Estimated by a model fitted to DFT

formula, functional, remark, work of separation W_sep [J/m2]
I41/amd Mo2N(001) on F-43m ErNiSb(110), ML-r2SCAN+rVV10, this method failed a lab check: work of separation, 2.6